# ML estimates (not simulated directly)

Q: What does ML-r2SCAN+rVV10 with HSE06 band edges give for litharge-type SnO (001) with a Cr (110) overlayer?
A: The electron injection barrier is -0.18 eV.

Task: estimate the ML-r2SCAN+rVV10 with HSE06 band edges result for Pt3Sn(111) on Bi2O3(010) (bismite structure).
Answer: electron injection barrier 1.60 eV

Task: estimate the ML-r2SCAN+rVV10 with HSE06 band edges result for ZrO2 (110) (polar orthorhombic hafnia type) with a Mo (110) overlayer.
Answer: electron injection barrier 1.60 eV

Task: estimate the ML-r2SCAN+rVV10 with HSE06 band edges result for X2 oxyorthosilicate-type Y2SiO5 (001) with a Fe (110) overlayer.
Answer: electron injection barrier 2.91 eV

Q: What does ML-r2SCAN+rVV10 with HSE06 band edges give for RuAl(110) on Si3N4(0001) (β-silicon nitride structure)?
A: The electron injection barrier is 3.86 eV.

Q: What does ML-r2SCAN+rVV10 with HSE06 band edges give for Ru(0001) on YOF(0001) (rhombohedral oxyfluoride structure)?
A: The electron injection barrier is 3.09 eV.

Q: What does ML-r2SCAN+rVV10 with HSE06 band edges give for rutile-type MgF2 (110) with a CuPd (110) overlayer?
A: The electron injection barrier is 3.24 eV.

Task: estimate the ML-r2SCAN+rVV10 with HSE06 band edges result for monazite-type LaPO4 (010) with a Re (0001) overlayer.
Answer: electron injection barrier 3.40 eV

Q: What does ML-r2SCAN+rVV10 with HSE06 band edges give for B-type pentoxide-type Ta2O5 (100) with a TiAl (101) overlayer?
A: The electron injection barrier is 0.71 eV.

Q: What does ML-r2SCAN+rVV10 with HSE06 band edges give for Ru(0001) on KCl(001) (rock salt structure)?
A: The electron injection barrier is 2.70 eV.

Task: estimate the ML-r2SCAN+rVV10 with HSE06 band edges result for Zr-terminated orthorhombic perovskite-type SrZrO3 (010) with a Zn (0001) overlayer.
Answer: electron injection barrier 1.88 eV

Q: What does ML-r2SCAN+rVV10 with HSE06 band edges give for zabuyelite-type Li2CO3 (001) with a Ni (111) overlayer?
A: The electron injection barrier is 4.10 eV.

Q: What does ML-r2SCAN+rVV10 with HSE06 band edges give for CuZn(110) on LiCl(001) (rock salt structure)?
A: The electron injection barrier is 4.37 eV.

Q: What does ML-r2SCAN+rVV10 with HSE06 band edges give for scheelite-type CaMoO4 (112) with a TiN (001) overlayer?
A: The electron injection barrier is 0.34 eV.

Q: What does ML-r2SCAN+rVV10 with HSE06 band edges give for trigonal boria-type B2O3 (01−11) with a Cr (110) overlayer?
A: The electron injection barrier is 3.23 eV.

Task: estimate the ML-r2SCAN+rVV10 with HSE06 band edges result for β-YF3-type YF3 (010) with a Bi (0001) overlayer.
Answer: electron injection barrier 3.72 eV